Estimates, from a fitted model

# ML-estimated volume per atom [Å^3]; ML-estimated polycrystalline Young's modulus [GPa]
KDyV$_{2}$H$_{4}$O$_{9}$ = 12.38, 57
KSr$_{9}$MnP$_{7}$O$_{28}$ = 13.80, 100
HfHCl = 15.15, 86
Na2V3Se5O18 = 13.64, 61
Na$_{2}$K$_{2}$Zr$_{5}$O$_{12}$ (P-3m1) = 14.14, 145
ZrTiSn = 20.3, 150
K$_{2}$V$_{2}$H$_{2}$O$_{7}$ = 13.93, 37.8
Cd$_{2}$Fe$_{12}$As$_{7}$ = 14.17, 116
BaZnV2O7 = 14.03, 72
Fe1.98Ti1.02H4 = 7.17, 179
Mg$_{2}$InTaAs$_{4}$ = 25.8, 52
Si$_{3}$H$_{4}$O$_{2}$N$_{4}$ = 10.30, 91
Ni$_{1.84}$Pd$_{0.16}$MnSn = 14.04, 117
AuNi0.99Cu0.01Ge = 14.51, 105
Ca$_{4}$AgGe$_{3}$S$_{10}$Cl = 23.0, 52
K2NaMnF6 = 14.34, 60
Ta$_{4}$CuPH$_{5}$N$_{2}$O$_{4}$ = 9.80, 191
SnH$_{16}$S$_{3}$N$_{7}$ = 10.13, 21.3
CoTe$_{2}$F$_{6}$ = 16.05, 42.0
Cu$_{3}$PSe$_{3}$S = 19.77, 78
Er(HSe)$_{3}$ = 18.19, 36.2
SrErIn$_{3}$Cu = 24.6, 80
Ce$_{4}$Fe(SbSe$_{5}$)$_{2}$ = 25.5, 64
Sr$_{4}$Ga$_{2}$N = 28.2, 58
Pt0.3Cd0.7Cu5 = 12.93, 126
LiDyV4O12 (C2/c) = 13.23, 83
AgIr$_{6}$I$_{13}$ (P-1) = 30.8, 29.6
BaTb$_{2}$CuO$_{5}$ (Immm) = 13.89, 168
TiTe4Br = 30.0, 38.1
Mn2YLi9H6O13 = 8.64, 110
Fe$_{2}$S$_{9}$H$_{4}$Pt$_{2}$ = 17.05, 47.4
CaMn$_{3}$Ge$_{2}$O$_{6}$ = 13.58, 104